1. cubic AsSc in Fm$\bar{3}$m, no. 225, (110) surface plane: ML-r2SCAN WF 4.3 eV
2. rhombohedral Ca$_{3}$MgRh$_{8}$ in R3m, no. 160, (11$\bar{2}$0) surface plane: ML-r2SCAN WF 3.8 eV
3. orthorhombic AlCoNb in Amm2, no. 38, (110) surface plane: ML-r2SCAN WF 4.3 eV
4. tetragonal InPt$_{2}$Sc$_{2}$ in P4/mbm, no. 127, (201) surface plane: ML-r2SCAN WF 3.9 eV
5. hexagonal Cu$_{2}$LaSn in P6$_{3}$/mmc, no. 194, (10$\bar{1}$0) surface plane: ML-r2SCAN WF 3.6 eV
6. rhombohedral TiW$_{3}$ in R$\bar{3}$m, no. 166, (10$\bar{1}$7) surface plane: ML-r2SCAN WF 4.3 eV
7. orthorhombic Bi$_{12}$Fe$_{6}$PtRh$_{3}$Ru$_{2}$ in Cmcm, no. 63, (061) surface plane: ML-r2SCAN WF 4.2 eV
8. Mg2V3Cr4Ag14 in R3m, (11-23) surface: ML-r2SCAN WF 4.2 eV